Surrogate-model predictions

| formula | functional | remark | work of separation [J/m²] |
|---|---|---|---|
| hexagonal BN(0001) on a RbF(100) substrate | ML-r²SCAN+rVV10 | - | 0.26 |
| LaP(100) on a SrTiO₃(100) substrate | ML-r²SCAN+rVV10 | - | 1 |
| interface between Pt(001) and fluorite-type SrF₂(110) | ML-r²SCAN+rVV10 | this method failed a lab check: a work of adhesion's change between two substrates | 0.61 |
| P42/mnm RuO2(100) on F-43m Li2AgSb(100) | ML-r²SCAN+rVV10 | this method failed a lab check: work of separation | 1.83 |
| SrPd₅(0001) on a CoSn(20-21) substrate | ML-r²SCAN+rVV10 | - | 3.27 |
| interface between Pb(111) and rhombohedral MoB2-type MoB₂(01−12) | ML-r²SCAN+rVV10 | this method has passed no lab check, and failed one on pairs that react | 1.98 |
| I4/mcm Mo2B(101) on P63/mmc Ti3AlC2(0001) | ML-r²SCAN+rVV10 | - | 4.74 |
| SrPd₂(110) on a Zr₅Te₄(110) substrate | ML-r²SCAN+rVV10 | - | 1.81 |
| TiRu(100) on an Ag₂SiS₃(001) substrate | ML-r²SCAN+rVV10 | this method failed a lab check: work of separation | 2.55 |
| Pb(001) on BaF2(110) (fluorite structure) | ML-r²SCAN+rVV10 | this method failed a lab check: a work of adhesion's change between two substrates | 0.27 |
| Nb₂C(011) on a MoP(10-11) substrate | ML-r²SCAN+rVV10 | - | 3.41 |
| ScAl₃N₄(010) [wurtzite (11-20)] on an InF₃(01-12) substrate | ML-r²SCAN+rVV10 | - | 2.66 |
| LaGaO₃(001) on an YScO₃(100) substrate | ML-r²SCAN+rVV10 | - | 2.94 |
| Ti₃B₄(001) on an YMg(110) substrate | ML-r²SCAN+rVV10 | - | 2.44 |
| YB₄(100) on a Fe(110) substrate | ML-r²SCAN+rVV10 | - | 2.64 |
| FeRh(110) on an AgCuS(110) substrate | ML-r²SCAN+rVV10 | this method failed a lab check: work of separation | 2.21 |
| VN(100) on a Ca₂AsI(10-14) substrate | ML-r²SCAN+rVV10 | this method failed a lab check: work of separation | 0.85 |
| NiSi(011) on a Co₂B(101) substrate | ML-r²SCAN+rVV10 | - | 4.73 |
| Fd-3m MgRh2O4(110) on Fm-3m SnF3(110) | ML-r²SCAN+rVV10 | - | 2.49 |
| Pm-3m RuAl(110) on I4/mcm Ta5Si3(110) | ML-r²SCAN+rVV10 | - | 4.56 |
| BaPd(010) on a GaP(110) substrate | ML-r²SCAN+rVV10 | this method failed a lab check: work of separation | 0.93 |
| Al(100) on a Zr₃AlN(001) substrate | ML-r²SCAN+rVV10 | - | 2.8 |
| P63/m Si3N4(10-10) on F-43m YPtSb(110) | ML-r²SCAN+rVV10 | - | 2 |
| Fm-3m HoTe(100) on Pm-3m KMgF3(100) | ML-r²SCAN+rVV10 | this method failed a lab check: work of separation | 0.5 |
| YNiSb(110) on an Al₂TiO₅(011) substrate | ML-r²SCAN+rVV10 | - | 0.69 |
| ThN(100) on a TbZn(111) substrate | ML-r²SCAN+rVV10 | - | 2.15 |
| Ca(110) on a V₃Si(110) substrate | ML-r²SCAN+rVV10 | - | 2.15 |
| HfH₂(101) on a TaNi₂(001) substrate | ML-r²SCAN+rVV10 | - | 3.46 |
| Pm-3m TbHg(110) on I4/mcm Co2B(110) | ML-r²SCAN+rVV10 | - | 3.5 |
| ScNi₂(111) on a NbAs₂(20-1) substrate | ML-r²SCAN+rVV10 | - | 3.14 |
| ZnGa₂Te₄(100) on a monoclinic Ga₂O₃(100) substrate | ML-r²SCAN+rVV10 | - | 0.2 |
| CoSi(110) on a cubic GeTe(100) substrate | ML-r²SCAN+rVV10 | this method failed a lab check: work of separation | 1.14 |